{"formula": "leiteite zinc metaarsenite", "case": "Ni atom occupying a Zn lattice site", "xc": "ML-r2SCAN+rVV10 with HSE06 band edges", "remark": "further charges may be stable", "(+1/0) donor level above the valence band [eV]": 0.81}
{"formula": "GdAu3O6", "sg": "No. 15", "case": "O monovacancy", "xc": "ML-DD-RSH-CAM", "remark": "further charges may be stable", "(+1/0) donor level above the valence band [eV]": 1.35}
{"formula": "C7H12NO5P", "sg": "No. 2", "case": "O monovacancy", "xc": "ML-r2SCAN with HSE06 band edges", "remark": "further charges may be stable", "(+1/0) donor level above the valence band [eV]": 1.54}
{"formula": "zirconium(IV) nitride (Zr3N4)", "sg": "No. 62", "case": "H interstitial", "xc": "ML-HSE06", "remark": "further charges may be stable", "(+1/0) donor level above the valence band [eV]": 1.97}
{"formula": "Cd4OS3", "sg": "No. 31", "case": "In atom occupying a Cd lattice site", "xc": "ML-r2SCAN with HSE06 band edges", "remark": "further charges may be stable", "(+1/0) donor level above the valence band [eV]": 1.76}
{"formula": "CsSm(CO3)2", "sg": "No. 15", "case": "N atom occupying an O lattice site", "xc": "ML-HSE06", "remark": "further charges may be stable; 4f levels left out", "(+1/0) donor level above the valence band [eV]": 0.50}
{"formula": "SrLa2O4", "sg": "No. 63", "case": "interstitial O", "xc": "ML-r2SCAN with HSE06 band edges", "remark": "further charges may be stable", "(+1/0) donor level above the valence band [eV]": 0.68}
{"formula": "Cu4GeN4", "sg": "P63mc", "case": "interstitial N", "xc": "ML-HSE06", "remark": "further charges may be stable", "(+1/0) donor level above the valence band [eV]": 0.71}
{"formula": "Sr3CaS4", "sg": "No. 65", "case": "S-on-Ca antisite", "xc": "ML-r2SCAN with HSE06 band edges", "remark": "further charges may be stable", "(+1/0) donor level above the valence band [eV]": 0.64}
{"formula": "K2Hf2Se5", "sg": "Cmc21", "case": "La on K's site", "xc": "ML-HSE06", "remark": "further charges may be stable", "(+1/0) donor level above the valence band [eV]": 1.81}
{"formula": "Cu2InAlS4", "sg": "No. 121", "case": "Sn atom occupying an In lattice site", "xc": "ML-DD-RSH-CAM", "remark": "further charges may be stable", "(+1/0) donor level above the valence band [eV]": 1.54}
{"formula": "cadmium diphosphide (CdP2)", "sg": "No. 98", "case": "O atom occupying a P lattice site", "xc": "ML-HSE06", "remark": "further charges may be stable", "(+1/0) donor level above the valence band [eV]": 1.26}
{"formula": "SrH2P2O7", "sg": "No. 15", "case": "interstitial O", "xc": "ML-r2SCAN with HSE06 band edges", "remark": "further charges may be stable", "(+1/0) donor level above the valence band [eV]": 1.97}
{"formula": "InF3", "sg": "R-3c", "case": "interstitial F", "xc": "ML-r2SCAN with HSE06 band edges", "remark": "further charges may be stable", "(+1/0) donor level above the valence band [eV]": 1.39}
{"formula": "BaGaF5", "sg": "No. 19", "case": "O atom occupying a F lattice site", "xc": "ML-HSE06", "remark": "further charges may be stable", "(+1/0) donor level above the valence band [eV]": 1.79}
{"formula": "calcium selenate (CaSeO4)", "sg": "No. 13", "case": "H interstitial", "xc": "ML-DD-RSH-CAM", "remark": "further charges may be stable", "(+1/0) donor level above the valence band [eV]": 4.03}